# Surrogate-model predictions for real and hypothetical materials (not first-principles results)

[ML-r2SCAN meta-GGA] amorphous Si₀.₅₈La₀.₃₈Sr₀.₀₄O₁.₇₇ (remark: a learned potential made the glass): formation energy per atom = -3.28 eV/atom
[ML-r2SCAN meta-GGA] amorphous TaSiOxNy (Ta:Si = 50:50, O:N = 71:29) (remark: a learned potential made the glass): formation energy per atom = -2.28 eV/atom
[ML-r2SCAN+D3] amorphous Ge₀.₃₅Se₀.₆S₀.₀₅ (remark: a learned potential made the glass): formation energy per atom = -0.18 eV/atom
[ML-r2SCAN+D3] amorphous Ga₀.₃₇As₀.₀₃Se₀.₆ (remark: a learned potential made the glass): formation energy per atom = -0.56 eV/atom
[ML-r2SCAN+D3] amorphous Ge₀.₁₄Se₀.₈₆ (remark: a learned potential made the glass): formation energy per atom = -0.03 eV/atom
[ML-r2SCAN+D3] amorphous Ge₀.₃₂Te₀.₁₉S₀.₄₉ (remark: a learned potential made the glass): formation energy per atom = -0.18 eV/atom
[ML-r2SCAN+D3] amorphous As₀.₄₈Sb₀.₅₂ (remark: a learned potential made the glass): formation energy per atom = 0.00 eV/atom
[ML-r2SCAN meta-GGA] amorphous YSiSrOxNy (Y:Si:Sr = 71:20:9, O:N = 63:37) (remark: a learned potential made the glass): formation energy per atom = -2.70 eV/atom
[ML-r2SCAN+D3] amorphous Ga₀.₃₅Si₀.₁₄Sb₀.₃₅Se₀.₁₆ (remark: a learned potential made the glass): formation energy per atom = -0.16 eV/atom
[ML-r2SCAN meta-GGA] amorphous Al₀.₅₆Si₀.₃₉La₀.₀₅O₁.₆₉₅ (remark: a learned potential made the glass): formation energy per atom = -3.07 eV/atom
[ML-r2SCAN meta-GGA] amorphous AlSiLaOxNy (Al:Si:La = 56:34:10, O:N = 60:40) (remark: a learned potential made the glass): formation energy per atom = -2.33 eV/atom
[ML-r2SCAN meta-GGA] amorphous Sb72Al18Mg10 oxide (remark: a learned potential made the glass): formation energy per atom = -2.10 eV/atom
[ML-r2SCAN meta-GGA] amorphous Sb67Sc33 oxide (remark: a learned potential made the glass): formation energy per atom = -2.30 eV/atom
[ML-r2SCAN+D3] amorphous Si49As12S24Te15 (remark: a learned potential made the glass): formation energy per atom = -0.19 eV/atom
[ML-r2SCAN+D3] amorphous Si₀.₀₇S₀.₉₃ (remark: a learned potential made the glass): formation energy per atom = -0.12 eV/atom
[ML-r2SCAN meta-GGA] amorphous Si₀.₄₆Al₀.₂₃Mg₀.₁₉Sc₀.₁₂O₁.₆₃₅ (remark: a learned potential made the glass): formation energy per atom = -3.06 eV/atom
[ML-r2SCAN meta-GGA] amorphous Si₀.₅₇Al₀.₃₇La₀.₀₆O₁.₇₈₅ (remark: a learned potential made the glass): formation energy per atom = -3.03 eV/atom
[ML-r2SCAN+D3] amorphous As₀.₁₇Te₀.₈₃ (remark: a learned potential made the glass): formation energy per atom = 0.12 eV/atom
[ML-r2SCAN meta-GGA] amorphous SiLaOxNy (Si:La = 86:14, O:N = 70:30) (remark: a learned potential made the glass): formation energy per atom = -2.39 eV/atom
[ML-r2SCAN+D3] amorphous As37Ge8Sb6S49 (remark: a learned potential made the glass): formation energy per atom = -0.09 eV/atom
[ML-r2SCAN meta-GGA] amorphous AlSiOxNy (Al:Si = 69:31, O:N = 88:12) (remark: a learned potential made the glass): formation energy per atom = -2.79 eV/atom
[ML-r2SCAN+D3] amorphous As17S68Sb15 (remark: a learned potential made the glass): formation energy per atom = -0.05 eV/atom
[ML-r2SCAN+D3] amorphous Si₀.₂₈Se₀.₇₂ (remark: a learned potential made the glass): formation energy per atom = -0.33 eV/atom
[ML-r2SCAN meta-GGA] amorphous Ge₀.₄Mg₀.₃₃Y₀.₂₇O₁.₅₃₅ (remark: a learned potential made the glass): formation energy per atom = -2.79 eV/atom